Task: estimate the ML-r2SCAN+rVV10 with HSE06 band edges result for a Pb-on-Tl substitution (PbTl) in As11B12P13Tl12 (P-43m) (remark: further charges may be stable).
Answer: (+1/0) donor level above the valence band 0.70 eV

Task: estimate the ML-r2SCAN with HSE06 band edges result for a Si-on-B substitution (SiB) in Al2B2O7Sr (R32) (defect formation energy minimized over growth conditions) (remark: further charges may be stable).
Answer: ΔHf (EF = E_VBM + Eg/2) 2.03 eV

Q: What does ML-HSE give for As5ISr8 (I-4)?
A: The estimated energy gap is 2.03 eV.

Q: What does an ML model of a learned potential give for amorphous silicon magnesium oxynitride (Si0.81Mg0.19O1.228N0.388)?
A: The ρ_mass is 2.57 g/cc.

Task: estimate the ML-r²SCAN result for a (111)-oriented C2ScSi surface (Cmcm).
Answer: r²SCAN adsorption energy of H2O -0.90 eV

Q: What does ML-HSE06 on a learned potential's paths give for Y migration by the vacancy mechanism in RbK2YV2O8 (P-3m1) (charge: 3, path: the easiest)?
A: The E_mig is 2.01 eV.

Q: What does ML-r²SCAN give for a (105)-oriented Co5MnZn4 surface (P4/mmm)?
A: The vacuum work function is 4.69 eV.

Task: estimate the ML-r2SCAN+rVV10 result for the single-layer SnSe2/ZrN(100) interface.
Answer: work of adhesion W_adh for rigid separation 2.42 J/m²

Q: What does ML-r²SCAN give for Ni12ZnGe3 (P4/mmm)?
A: The incompressibility is 210 GPa.

Task: estimate the ML-r2SCAN+rVV10 result for amorphous silicon magnesium oxynitride (Si0.86Mg0.14O0.892N0.646) (remark: a learned potential made the glass).
Answer: mass density ρm 2.73 g/cc

Task: estimate the ML-r2SCAN+rVV10 with HSE06 band edges result for Fe(110) on LaScO3(001) (orthorhombic perovskite structure).
Answer: Ec − EF at the interface 1.89 eV

Q: What does ML-r²SCAN give for FeNi2Pd8 (C2/m)?
A: The plasma frequency ωp is 4.54 eV.